Surrogate-model predictions

Compound, Theory, Remark, Work of separation [J/m²]
Pm3̄m SrTiO₃(110)/Pnma LaGaO₃(001) interface, estimated r²SCAN+rVV10, -, 3.06
P3̄m1 HfSe₂(0001)/P4/nmm SrTiN₂(001) interface, estimated r²SCAN+rVV10, -, 0.63
Pnma SrRuO₃(010)/Cmc2₁ Bi₂GeO₅(100) interface, estimated r²SCAN+rVV10, this method failed a lab check: work of separation, 1.87
I4₁/amd YSi₂(001)/P3̄m1 NiTe₂(0001) interface, estimated r²SCAN+rVV10, -, 0.65
P6₃/mmc Ti₂AlC(0001)/I4/mmm NbGa₃(001) interface, estimated r²SCAN+rVV10, -, 4.36
Fm3̄m HgPo(100)/Fm3̄m ZrC(100) interface, estimated r²SCAN+rVV10, -, 1.19
I4₁md TaP(103)/I4̄2m Cu₂ZnGeS₄(110) interface, estimated r²SCAN+rVV10, this method failed a lab check: work of separation, 0.93
Fm-3m HfO2(111) on R-3m Bi2Te2Se(0001), estimated r²SCAN+rVV10, -, 0.35
I4/mmm Gd₂BiO₂(101)/P3̄m1 HfTe₂(0001) interface, estimated r²SCAN+rVV10, -, 0.65
Fm3̄m LiBr(100)/R3̄m NaN₃(011̄2) interface, estimated r²SCAN+rVV10, -, 0.28
rutile-structured ZnF₂(110) with a Pt₃Sn(111) overlayer, estimated r²SCAN+rVV10, this method failed a lab check: a work of adhesion's change between two substrates, 0.77
I4/mmm NbPd3(112) on C2/m TaSb2(20-1), estimated r²SCAN+rVV10, -, 2.55
Fm3̄m ZrN(100)/P3̄m1 Ta₂C(0001) interface, estimated r²SCAN+rVV10, -, 2.77
Zr-terminated 211 MAX-structured Zr₂SnC(0001) with a Ca(001) overlayer, estimated r²SCAN+rVV10, "this method has passed no lab check, and failed one on pairs that react", 1.83
Fm3̄m Ac(110)/Fd3̄m Mg₂GeO₄(110) interface, estimated r²SCAN+rVV10, this method failed a lab check: work of separation, 2.79
Pnma Ir2Si(010) on Cmcm CaPtO3(110), estimated r²SCAN+rVV10, this method failed a lab check: work of separation, 2.95
Al-terminated aluminium diboride-structured AlB₂(0001) with an AgMg(110) overlayer, estimated r²SCAN+rVV10, "this method has passed no lab check, and failed one on pairs that react", 1.94
P6₃mc AlN(101̄0)/Cmcm TlI(010) interface, estimated r²SCAN+rVV10, -, 0.91
I4/mcm TlSe(211) on I4/m Ba2CaWO6(001), estimated r²SCAN+rVV10, -, 0.65
Pnnm RuSb₂(010)/P2₁/m HfS₃(001) interface, estimated r²SCAN+rVV10, -, 0.28
P6/mmm YSi₂(101̄0)/Pm3̄m FeCo(110) interface, estimated r²SCAN+rVV10, -, 3.39
Fm-3m Cs2SnCl6(110) on Pbcn Rh2O3(010), estimated r²SCAN+rVV10, -, 0.57
P6₃/mmc Lu(101̄0)/P2₁3 RuSi(100) interface, estimated r²SCAN+rVV10, this method failed a lab check: work of separation, 3.93
Immm Ti3B4(001) on R-3m RbLaO2(0001), estimated r²SCAN+rVV10, this method failed a lab check: work of separation, 0.26
P3̄m1 Ni₂In₃(0001)/Pm3̄n V₃Ge(111) interface, estimated r²SCAN+rVV10, -, 2.91
R-3m HgIn(10-14) on P-6m2 NbN(10-10), estimated r²SCAN+rVV10, -, 1.05
Pbcn Mo₂C(101)/R3̄m PdCoO₂(011̄2) interface, estimated r²SCAN+rVV10, -, 2.97
P6₃/mmc Mg(0001)/P6₃/mmc LaSeF(0001) interface, estimated r²SCAN+rVV10, this method failed a lab check: work of separation, 0.55
P6/mmm ScB₂(101̄1)/Cmcm FeAl₆(100) interface, estimated r²SCAN+rVV10, -, 2.76
P6₃/mmc Tc(0001)/P6₃/mmc MoSe₂(0001) interface, estimated r²SCAN+rVV10, this method failed a lab check: work of separation, 1.41
R3̄m CuAlO₂(011̄2)/P4/nmm LaCuOSe(102) interface, estimated r²SCAN+rVV10, -, 0.83
Fd-3m ZnGa2O4(110) on Pnma GeS(001), estimated r²SCAN+rVV10, -, 0.71